# Output of a DFT surrogate for known or invented materials

Compound & Space group & Case & Method & Remark & Result \\
\hline
CdBe4S5 & I-4m2 & temperature: 300 & ML-r2SCAN & - & lattice contribution to the thermal conductivity at 300 K (directional average, single isotope per element, r2SCAN + BTE) 18.2 W/m·K \\
Th$_2$Fe$_4$Si$_7$Mo$_3$C & Fd$\bar{3}$m, no. 227 & - & ML-r2SCAN & - & modulus of rigidity 111 GPa \\
MgSiP2 & I-42d & interstitial P & ML-r²SCAN with HSE06 band edges & further charges may be stable & (0/-1) acceptor level above the valence band 1.35 eV \\
V6Ni16Al7 & Fm-3m & - & ML-r2SCAN & - & ρ(300 K) 112 μΩ-cm \\
BaMn$_3$Co$_8$Ti$_3$As$_2$ & P4/mmm, no. 123 & - & ML-r2SCAN & - & bulk modulus B$_0$ 117 GPa \\
(010) Bi$_8$Sb$_{14}$As$_7$ClO$_{43}$ surface & P$\bar{1}$, no. 2 & - & ML-PBEsol & - & surface energy γ 0.25 J m⁻² \\
magnesium copper boride (Mg$_3$Cu$_{20}$B$_6$) & Fm$\bar{3}$m, no. 225 & neutral point defect V$_{B}$, boron-rich environment & ML-r2SCAN & - & E$_{form}$ 0.99 eV \\
Fm-3m CeO2(110) on P3221 SiO2(10-10) & - & - & ML-r²SCAN+rVV10 with HSE06 band edges & - & VBO (CeO$_2$ − SiO$_2$) 0.36 eV \\
IrRh on amorphous HfO2 & - & - & ML-r2SCAN & a learned potential made the glass; this method failed a lab check & metal gate effective work function 4.75 eV \\
Cs$_2$SrMg$_2$Sb$_6$S$_{12}$ & P1, no. 1 & - & ML-HSE06 & - & predicted VBM–CBM gap 2.20 eV \\
KMgRhCl6 & P312 & - & ML-r²SCAN+rVV10 & - & average electron effective mass 9.4 mₑ \\
protactinium plutonium selenide (PaPuSe$_4$) & P4/mmm, no. 123 & neutral point defect V$_{Se}$, selenium-rich environment & ML-r2SCAN & - & E$_{form}$ 2.41 eV \\
niobium sulfide (NbS$_4$) & C2/c, no. 15 & point defect N$_{S}$ & ML-r²SCAN+rVV10 with HSE06 band edges & further charges may be stable & (0/-1) acceptor level above the valence band 0.85 eV \\
(10$\bar{1}$2) Ta$_4$SiC$_2$P surface & P$\bar{3}$m1, no. 164 & - & an ML model of the study of adsorption in HSE06 (starting from r²SCAN's structures) & - & HSE06 adsorption energy of N -1.59 eV \\
Gd2BiO2 & I4/mmm & (103) surface & ML-r2SCAN & - & surface energy γ 0.81 J m⁻² \\
scandium nickel germanide (Sc$_2$NiGe$_6$) & Pmmm, no. 47 & - & ML-vdW-DF-cx & - & heat of formation -0.48 eV atom⁻¹ \\